According to ML-DFT (r2SCAN), rhombohedral BaNa2LiO4 in R-3m has a reflectance (dip in reflectance) of 2.4 %.

At the ML-DFT (r2SCAN) level, cubic MnPd3Cu4 in Im-3m shows a log moment slope with log volume of 0.23.